Predictions of a model fitted to DFT for materials that may not exist

compound	symmetry	case	theory	remark	result
MoAl5 on β-Ga2O3(100)	-	-	ML-r²SCAN with HSE06 band edges	this method failed a lab check	electron barrier 0.0 eV
YSbO4	Pnc2	vanadium atom occupying an Y lattice site	ML-HSE06	further charges may be stable	transition level above valence band (+1/0) 2.2 eV
Ba5Al4Te5O22	Cm	-	ML-DD-r²SCANH with spin-orbit coupling	-	predicted band gap 5.3 eV
KYRuH6	F-43m	-	ML-r²SCAN	-	electronic permittivity by r2SCAN 4.6
gallium antimonide–Al0.625In0.375As heterointerface on a (001) InAs substrate	-	-	ML-HSE06 with spin–orbit coupling	this method failed a lab check	hole barrier from the first layer into the second 0.7 eV
CoSbO3	Pnma	-	ML-r²SCAN	-	energy of formation -1.3 eV/atom
gallium phosphide–GaP0.4375As0.5625 heterointerface on a (001) GaAs substrate	-	-	ML-HSE06 with spin–orbit coupling	this method failed a lab check	electron barrier from the first layer into the second 0.2 eV
amorphous Se44S31Ga14Si11	-	-	ML-r²SCAN+D3	a learned potential made the glass	formation energy -0.3 eV/atom
YSc2PIr4	I4/mmm	-	ML-r²SCAN	-	plasma frequency 4.5 eV
amorphous SiO2/HfO2 stack with an oxide layer whose cations are 75% molybdenum and 25% neodymium	-	-	ML-r²SCAN	a learned potential made the glass; this method failed a lab check; the HfO2 is largely crystalline	threshold shift -0.34 V
amorphous HfO2–SiO2–La2O3 (68.4 mol% HfO2, 26.3 mol% SiO2, 5.3 mol% La2O3)	-	-	ML-r²SCAN	a learned potential made the glass	static dielectric constant 15
amorphous As51Ba38Se11	-	-	ML-r²SCAN with HSE06's shift	a learned potential made the glass; this method failed a lab check	predicted Tauc gap 1.7 eV
VPt3 on β-Ga2O3(010)	-	-	ML-r²SCAN	-	interface energy 1.5 J/m²
amorphous Co58Sn35In7 oxide	-	-	ML-r²SCAN with HSE06's shift	a learned potential made the glass; this method failed a lab check	predicted Tauc gap 3.0 eV
Rb2CoTe2F	P-3m1	-	ML-HSE06	-	predicted band gap 1.3 eV
Mg4CaS5	Cmc21	-	ML-r²SCANh	-	static permittivity 7
Sr2Mn7AlCu2O12	P-1	-	ML-r²SCAN+U and HSE06	-	static permittivity 14
Ba7Ga3Si3Ge4	I-4	-	ML-r²SCAN	-	plasma frequency 1.5 eV
Zr-terminated strontium zirconate (101) with a beryllium(0001) overlayer	-	-	ML-r²SCAN+rVV10 with HSE06 band edges	-	electron barrier 2.1 eV
ruthenium deposited on 6H-SiC(0001)	-	-	ML-r²SCAN	-	interface energy 1.4 J/m²
nickel monoboride (111) [Cmcm] on a tin selenide (010) [Cmcm] substrate	-	-	ML-r²SCAN+rVV10 with HSE06 band edges	this method failed a lab check	electron barrier 0.2 eV
Fe2TaAl	P4/mmm	-	ML-r²SCAN	-	plasma frequency 2.0 eV
SrEr2O4	Pnma	-	ML-r²SCAN	-	mean lattice thermal conductivity with one isotope of each element at 300 K by the Boltzmann equation in r2SCAN 5 W/(m K)
amorphous As17Te72Se11	-	-	ML-r²SCAN+D3	a learned potential made the glass	predicted gap without tail states 0.9 eV